La2Zn3InGe4 (space group P-4m2, No. 115)
functional: ML-r²SCAN
lowest plasmon: 14 eV

Ir5B4 (space group P6_3/mmc, No. 194)
functional: ML-r²SCAN
interband ε2 (0.75 eV): 42

F-43m GaAs(100) on F-43m CdSe(100)
functional: ML-r2SCAN+rVV10 with HSE06 band edges
conduction offset (film less substrate): 0.8 eV

Nb4GaC2H (space group P-6m2)
functional: ML-r²SCAN
interband ε2 (1 eV): 32